Learned estimates of DFT results

We ran ML-r2SCAN meta-GGA on Lu4Ga6O15 (space group Cm) (remark: without LO-TO splitting) and found that its ω_max(Γ) is 775 cm-1.
When a two-layer TaOsSe4 slab is calculated with ML-r²SCAN+rVV10 (remark: this method failed a lab check), the work of separation is 0.356 J/m².
When Pnma SnS(100) on Fd-3m C(100), fit 3 is calculated with ML-r²SCAN+rVV10 with HSE06 band edges, the valence-band edge of SnS above that of C is 0.35 eV.
When TiNbGa (space group P63/mmc) is calculated with ML-r²SCAN, from the Fermi surface, the direction-averaged plasma frequency is 3.31 eV.